Actually the ML-estimated point of fusion of Ce6CdSn2O14 (P3) is 2188 kelvin.
Actually the ML-estimated point of fusion of ClN₃S₄Tb₆ is 2279 kelvin.
Actually the ML-estimated point of fusion of Br₁₁MgRh₃ is 577 kelvin.